Values estimated by a neural network for known or invented materials (not first-principles results):

Task: estimate the ML-r2SCAN with hybrid band edges result for a Ta$_{0.8}$Ti$_{0.2}$O$_{2.4}$/Ge gate stack (remark: a learned potential made the glass; this method failed a lab check).
Answer: conduction band discontinuity (Ta$_{0.8}$Ti$_{0.2}$O$_{2.4}$ relative to Ge) 1.48 eV

Task: estimate the ML-r2SCAN with hybrid band edges result for amorphous Mg2Ho2O5 on GaN (remark: a learned potential made the glass; this method failed a lab check; 4f levels left out).
Answer: conduction band discontinuity (Mg$_2$Ho$_2$O$_5$ relative to GaN) 1.14 eV

Q: What does ML-r2SCAN with hybrid band edges give for amorphous Ti0.6Hf0.4O1.45N0.36 on 4H-SiC (remark: a learned potential made the glass; this method failed a lab check)?
A: The conduction band discontinuity (Ti$_{0.6}$Hf$_{0.4}$O$_{1.45}$N$_{0.36}$ relative to 4H-SiC) is -0.56 eV.

Task: estimate the ML-r2SCAN with hybrid band edges result for a Sm$_{0.9}$Al$_{0.1}$O$_{1.5}$/4H-SiC gate stack (remark: a learned potential made the glass; this method failed a lab check; 4f levels left out).
Answer: conduction band discontinuity (Sm$_{0.9}$Al$_{0.1}$O$_{1.5}$ relative to 4H-SiC) -0.08 eV

Q: What does ML-r2SCAN with hybrid band edges give for an Al$_2$Si$_2$O$_7$/Ga$_2$AsSb gate stack (remark: a learned potential made the glass; this method failed a lab check)?
A: The conduction band discontinuity (Al$_2$Si$_2$O$_7$ relative to Ga$_2$AsSb) is 3.65 eV.

Task: estimate the ML-r2SCAN with hybrid band edges result for a Si$_{0.6}$Al$_{0.4}$N$_{1.2}$/4H-SiC gate stack (remark: a learned potential made the glass; this method failed a lab check).
Answer: conduction band discontinuity (Si$_{0.6}$Al$_{0.4}$N$_{1.2}$ relative to 4H-SiC) 1.01 eV

Q: What does ML-r2SCAN with hybrid band edges give for amorphous Ti0.7Dy0.3O1.59N0.18 on 4H-SiC (remark: a learned potential made the glass; this method failed a lab check; 4f levels left out)?
A: The conduction band discontinuity (Ti$_{0.7}$Dy$_{0.3}$O$_{1.59}$N$_{0.18}$ relative to 4H-SiC) is -0.55 eV.

Task: estimate the ML-r2SCAN with hybrid band edges result for a Ga$_{0.8}$Si$_{0.2}$O$_{1.37}$N$_{0.15}$/SiGe$_3$ gate stack (remark: a learned potential made the glass; this method failed a lab check).
Answer: conduction band discontinuity (Ga$_{0.8}$Si$_{0.2}$O$_{1.37}$N$_{0.15}$ relative to SiGe$_3$) 0.51 eV

Task: estimate the ML-r2SCAN with hybrid band edges result for amorphous In0.9Pr0.1O1.5 on 4H-SiC (remark: a learned potential made the glass; this method failed a lab check; 4f levels left out).
Answer: conduction band discontinuity (In$_{0.9}$Pr$_{0.1}$O$_{1.5}$ relative to 4H-SiC) -1.85 eV

Task: estimate the ML-r2SCAN with hybrid band edges result for a La$_{0.8}$Si$_{0.2}$O$_{1.16}$N$_{0.29}$/4H-SiC gate stack (remark: a learned potential made the glass; this method failed a lab check).
Answer: conduction band discontinuity (La$_{0.8}$Si$_{0.2}$O$_{1.16}$N$_{0.29}$ relative to 4H-SiC) 0.52 eV

Q: What does ML-r2SCAN with hybrid band edges give for an Al$_{0.8}$Zr$_{0.2}$O$_{1.46}$N$_{0.16}$/4H-SiC gate stack (remark: a learned potential made the glass; this method failed a lab check)?
A: The conduction band discontinuity (Al$_{0.8}$Zr$_{0.2}$O$_{1.46}$N$_{0.16}$ relative to 4H-SiC) is 0.92 eV.

Task: estimate the ML-r2SCAN with hybrid band edges result for amorphous Ga2O3 on SiGe (remark: a learned potential made the glass; this method failed a lab check).
Answer: conduction band discontinuity (Ga$_2$O$_3$ relative to SiGe) -0.33 eV

Task: estimate the ML-r2SCAN with hybrid band edges result for a La$_{0.9}$Sc$_{0.1}$O$_{1.5}$/Si gate stack (remark: a learned potential made the glass; this method failed a lab check).
Answer: conduction band discontinuity (La$_{0.9}$Sc$_{0.1}$O$_{1.5}$ relative to Si) 1.81 eV

Task: estimate the ML-r2SCAN with hybrid band edges result for a Sc$_{0.9}$B$_{0.1}$O$_{1.5}$/GaN gate stack (remark: a learned potential made the glass; this method failed a lab check).
Answer: conduction band discontinuity (Sc$_{0.9}$B$_{0.1}$O$_{1.5}$ relative to GaN) 1.93 eV

Task: estimate the ML-r2SCAN with hybrid band edges result for amorphous AlScO3 on InGaAs2 (remark: a learned potential made the glass; this method failed a lab check).
Answer: conduction band discontinuity (AlScO$_3$ relative to InGaAs$_2$) 3.06 eV

Q: What does ML-r2SCAN with hybrid band edges give for an Er$_{0.6}$Ga$_{0.4}$O$_{1.5}$/4H-SiC gate stack (remark: a learned potential made the glass; this method failed a lab check; 4f levels left out)?
A: The conduction band discontinuity (Er$_{0.6}$Ga$_{0.4}$O$_{1.5}$ relative to 4H-SiC) is -0.21 eV.

Q: What does ML-r2SCAN with hybrid band edges give for a Hf$_{0.6}$Sc$_{0.4}$O$_{1.31}$N$_{0.33}$/Si gate stack (remark: a learned potential made the glass; this method failed a lab check)?
A: The conduction band discontinuity (Hf$_{0.6}$Sc$_{0.4}$O$_{1.31}$N$_{0.33}$ relative to Si) is 1.19 eV.

Q: What does ML-r2SCAN with hybrid band edges give for amorphous Zr0.9Ba0.1O1.9 on SiGe (remark: a learned potential made the glass; this method failed a lab check)?
A: The conduction band discontinuity (Zr$_{0.9}$Ba$_{0.1}$O$_{1.9}$ relative to SiGe) is 1.67 eV.

Q: What does ML-r2SCAN with hybrid band edges give for a Sc$_{0.9}$Hf$_{0.1}$O$_{1.55}$/GaN gate stack (remark: a learned potential made the glass; this method failed a lab check)?
A: The conduction band discontinuity (Sc$_{0.9}$Hf$_{0.1}$O$_{1.55}$ relative to GaN) is 1.70 eV.

Task: estimate the ML-r2SCAN with hybrid band edges result for a Hf$_2$Lu$_2$O$_7$/1L MoTe$_2$ gate stack (remark: a learned potential made the glass; this method failed a lab check).
Answer: conduction band discontinuity (Hf$_2$Lu$_2$O$_7$ relative to MoTe$_2$) 2.33 eV

Q: What does ML-r2SCAN with hybrid band edges give for a Dy$_{0.9}$Ti$_{0.1}$O$_{1.16}$N$_{0.29}$/GaN gate stack (remark: a learned potential made the glass; this method failed a lab check; 4f levels left out)?
A: The conduction band discontinuity (Dy$_{0.9}$Ti$_{0.1}$O$_{1.16}$N$_{0.29}$ relative to GaN) is 1.19 eV.

Task: estimate the ML-r2SCAN with hybrid band edges result for a Zr$_{0.9}$Mg$_{0.1}$O$_{1.9}$/GaN gate stack (remark: a learned potential made the glass; this method failed a lab check).
Answer: conduction band discontinuity (Zr$_{0.9}$Mg$_{0.1}$O$_{1.9}$ relative to GaN) 1.38 eV

Task: estimate the ML-r2SCAN with hybrid band edges result for a Sc$_{0.7}$B$_{0.3}$O$_{0.91}$N$_{0.39}$/GaN gate stack (remark: a learned potential made the glass; this method failed a lab check).
Answer: conduction band discontinuity (Sc$_{0.7}$B$_{0.3}$O$_{0.91}$N$_{0.39}$ relative to GaN) 1.80 eV

Q: What does ML-r2SCAN with hybrid band edges give for a HfTiO$_4$/SiGe gate stack (remark: a learned potential made the glass; this method failed a lab check)?
A: The conduction band discontinuity (HfTiO$_4$ relative to SiGe) is 0.97 eV.